tetragonal Fe6SnSb (P4/mmm)
functional: ML-r2SCAN
plasma frequency: 5.14 eV

Mg2SiSO7 (I213), neutral O vacancy, O-rich
functional: ML-r2SCAN
formation enthalpy: 3.21 eV

C (P63/mmc), dilute B solute on C's site
functional: ML-r2SCAN+rVV10
enthalpy of dissolution of the solute from its elemental form: 1.04 eV

monoclinic Mg8IrIn2 (Pm)
functional: ML-r2SCAN
G-modulus: 24.1 GPa

monoclinic CoNbO4 (P21/c)
functional: ML-r2SCAN+U
G-modulus: 114 GPa

monoclinic KLiZrSe3 (P21/m), antisite zirconium on the selenium sublattice, in the growth that favours it most
functional: ML-r2SCAN with HSE06 band edges
remark: further charges may be stable
formation energy for E_F in the middle of the band gap: 2.14 eV

monoclinic CaFeNbO5 (C2/c)
functional: ML-r2SCAN+U and HSE06
static k value: 46.1

Ba3Al12S20 (Pmn21)
functional: ML-r2SCAN
static k value: 11.6

crystalline Y on an amorphous ZrO2 substrate, with 2 O/nm² at the interface
functional: ML-r2SCAN
remark: a learned potential made the glass; this method failed a lab check
effective metal work function: 3.44 eV

Co2Pt5P3 (C2/c), (021) surface
functional: ML-r2SCAN
surface formation energy: 1.35 J/m2

tetragonal Be4PoTe3 (I-42m), hydrogen interstitial defect
functional: an ML model of the study of a defect (r2SCAN+rVV10, against HSE06's band edges)
remark: further charges may be stable
defect formation energy E_f (E_F at midgap, most favorable chemical potentials): 1.60 eV

YIn/ZnTe(110)
functional: ML-r2SCAN
interface energy E_int: -0.74 J/m2

Hf2MnRu3 (R-3m)
functional: ML-r2SCAN
plasma frequency: 3.33 eV

amorphous LaHfGaOx (La:Hf:Ga = 45:33:22)
functional: ML-r2SCAN+rVV10
remark: a learned potential made the glass
energy of formation from the elements: -3.41 eV atom⁻¹

hexagonal Hf2CrAl3(10-10) surface (P63/mmc)
functional: ML-r2SCAN
surface formation energy: 1.86 J/m2

monoclinic LaLiSeS(11-1) surface (P21/c)
functional: an ML model of the study of adsorption in HSE06 (starting from r2SCAN's structures)
ΔE_ads(OH) at the HSE06 level: 0.66 eV

N in Ta at 450 K
functional: ML-r2SCAN
grain-boundary segregation free energy ΔG_seg: -1.34 eV

Zn2SnO4(010) (Imma) [spinel (110)] covered by MgRh2O4(100) (Fd-3m)
functional: ML-r2SCAN+rVV10 with HSE06 band edges
VBO (MgRh2O4 − Zn2SnO4): 0.67 eV

Pt3Sn(111)/VN(001) (rock salt structure) interface
functional: ML-r2SCAN+rVV10
remark: this method failed a lab check
work of separation (WoS): 1.83 J/m2

monoclinic Ba2Ti3O8 (C2/m)
functional: ML-HSE06, on the structure from r2SCAN
optical dielectric constant ε_∞ calculated with HSE06: 4.14

amorphous Ge12S9Se79
functional: ML-r2SCAN+D3
remark: a learned potential made the glass
form. energy: -0.02 eV atom⁻¹

amorphous Tm0.7Al0.3Se1.29N0.14/GaN heterojunction
functional: ML-r2SCAN with hybrid band edges
remark: a learned potential made the glass; this method failed a lab check; 4f levels left out
CBO (Tm0.7Al0.3Se1.29N0.14 − GaN): 1.16 eV

VN(100) contact to single-layer arsenene
functional: ML-r2SCAN+rVV10 with HSE06 band edges
remark: this method failed a lab check
n-type Schottky barrier: 0.35 eV

amorphous SnInHfAlOx (Sn:In:Hf:Al = 65:16:13:6)
functional: ML-r2SCAN with HSE06's shift
remark: a learned potential made the glass; this method failed a lab check
predicted Tauc-plot optical bandgap: 2.67 eV